Properties predicted by machine learning for materials that may not exist (not simulated directly)

W2MnNi3 (P21/m) was studied in ML-r2SCAN meta-GGA, where its ε<sub>2</sub> at 633 nm equals 31.5.
Within ML-r2SCAN+rVV10, La<sub>3</sub>AsTe<sub>2</sub> (C2/m, #12) is found to have an ε<sub>2</sub> at 633 nm of 1.8.
SnRh<sub>3</sub>CaGe (P-6m2, #187) was studied in ML-r2SCAN meta-GGA, where its ε<sub>2</sub> at 633 nm equals 15.8.
PtZn<sub>3</sub>Mn<sub>12</sub>Mg<sub>3</sub>Ca<sub>6</sub> (P4/mmm, #123) was studied in ML-r2SCAN meta-GGA, where its ε<sub>2</sub> at 633 nm equals 13.9.
VPt<sub>8</sub> (I4/mmm, #139) was studied in ML-r2SCAN meta-GGA, where its ε<sub>2</sub> at 633 nm equals 35.9.
Hf7Ni10 (Cmce) was studied in ML-r2SCAN meta-GGA, where its ε<sub>2</sub> at 633 nm equals 20.8.
Within ML-r2SCAN meta-GGA, Hf<sub>6</sub>RbN<sub>7</sub> (P3m1, #156) is found to have an ε<sub>2</sub> at 633 nm of 5.5.
Within ML-r2SCAN meta-GGA, Ba6Rh2Al (P-31m) is found to have an ε<sub>2</sub> at 633 nm of 11.2.
Rh<sub>2</sub>SnCu<sub>2</sub>GaAlN (I4/mmm, #139) was studied in ML-r2SCAN meta-GGA, where its ε<sub>2</sub> at 633 nm equals 14.8.
Bi<sub>3</sub>Sn<sub>2</sub>Al<sub>2</sub>Sr<sub>2</sub> (P6<sub>3</sub>/mcm, #193) was studied in ML-r2SCAN+rVV10, where its ε<sub>2</sub> at 633 nm equals 22.2.
Within ML-r2SCAN meta-GGA, Au<sub>9</sub>Pd<sub>7</sub>Ni<sub>2</sub>Zn<sub>12</sub>Ca<sub>22</sub> (Cmmm, #65) is found to have an ε<sub>2</sub> at 633 nm of 11.3.
Pt<sub>5</sub>Co<sub>5</sub>Mo<sub>2</sub> (C2/m, #12) was studied in ML-r2SCAN meta-GGA, where its ε<sub>2</sub> at 633 nm equals 41.8.